Wherever a method is named below, the value is a machine-learned estimate of what it would give, not a calculation or measurement. Some random noise has been added.

Property: pair binding energy (neutral pair from neutral constituents, positive if bound); system: Ni substituting for Zn adjacent to Cr substituting for Zn in cubic ZnTe (F-43m); estimated HSE06 value: 1.1 eV.
According to estimated HSE06, the total cluster binding energy for the NSn2V cluster in diamond-cubic Ge (Fd-3m) (remark: all defects neutral) equals 2.8 eV.
The estimated HSE06 functional places the interstitial trapping energy for an extra O atom between lattice sites held at a single Mg2V defect in diamond cubic silicon (Fd-3m) (remark: all defects neutral) at 2.7 eV.
[estimated HSE06] The binding energy (positive if they attract) (between neutral defects) for the tellurium–oxygen complex (Te_P–Oᵢ) in indium monophosphide is 0.9 eV.
Estimated r²SCAN+rVV10 relaxed work of separation for a film of Sn(100) on matlockite-type LaOBr(001) with 2/3 ML of H at the interface (remark: this method failed a lab check: a work of adhesion's change between two substrates): 0.33 J/m².
What does estimated r²SCAN+rVV10 give for the relaxed film-substrate work of separation of the W(110)/B-terminated CuAl2-type Mo₂B(001) interface with N at 0.44 monolayer coverage (remark: this method has passed no lab check, and failed one on pairs that react)? 3.2 J/m².
The predicted minimum segregation energy (interface minus semiconductor interior, at the most favourable site) for the Te_Si substitutional defect at the interface of YS (relaxed from COD 1539528) on Si(111) (remark: an idealized interface), using estimated r2SCAN, is -1.73 eV.
The estimated r2SCAN interfacial segregation energy for a substitutional Be atom at the interface of Si(111) with an overlayer of RhGa (remark: an idealized interface) is -1.19 eV.
With exchange and correlation described by estimated r2SCAN, the segregation energy (final minus initial energy as the dopant leaves the semiconductor interior for the best interface site) for the S interstitial in the interfacial region of TiSi/SiGe(001) (remark: an idealized interface) is about -1.6 eV.
Within estimated r2SCAN, the segregation energy per atom (most stable interface position minus a position inside the semiconductor) for C substituting for Ge at the plane of contact between Ir and Ge(001) (remark: an idealized interface) comes to -0.5 eV.
When C on O's site next to Na on Zr's site in monoclinic ZrO2 (P21/c) is treated with estimated HSE06, the binding energy (positive if they attract) (between neutral defects) is about 4.5 eV.
Within the estimated r²SCAN+rVV10 approximation, the work of separation (relaxed, with the impurity staying on whichever surface gives the lower energy) for Pt(001) on X1 oxyorthosilicate-type La₂SiO₅(100) with Cl at 0.46 monolayer coverage where the two meet (remark: this method failed a lab check: a work of adhesion's change between two substrates) takes the value 0.7 J/m².
Entry for the Sb-on-Si substitution sitting between the amorphous Hf₀.₅Zr₀.₅O₁.₄₅N₀.₃₆ film and the Si(001) surface (remark: an idealized interface; a learned potential made the glass): estimated r2SCAN segregation energy (minimum dopant energy over interface sites minus its energy within the semiconductor) = -0.4 eV.
What does estimated HSE06 give for the association energy (neutral pair from neutral constituents, energy released on pairing) of a sulfur interstitial defect neighboring substitutional zirconium (S$_\text{i}$–Zr$_\text{Si}$) in diamond cubic silicon? about 2.3 eV.
We report the estimated r2SCAN solute segregation energy (energy with the dopant at its preferred interface site less that with it in the semiconductor) for the F_i defect at the interface that Si(110) forms with NbIr (remark: an idealized interface) as -1.9 eV.
For the amorphous Hf₀.₅Zr₀.₅O₁.₄₅N₀.₃₆/Si(001) interface with the Ta_i defect (remark: an idealized interface; a learned potential made the glass), the estimated r2SCAN bulk-to-interface segregation energy is about -2.0 eV.
